Rough figures, taken from calculations and perturbed at random

According to approximate hybrid DFT (HSE06), the (Cl_C + H_i) complex in 4H-carborundum has an E_bind for Cl_C¹⁺ + H_i¹⁻ → (Cl_C-H_i)⁰ (isolated defects minus complex) of 1.25 eV.
According to approximate hybrid DFT (HSE06), the (Al_Ga + Zn_Ga) complex in gallium(III) nitride has an E_bind for neutral pair from neutral constituents (isolated defects minus complex) of -0.44 eV.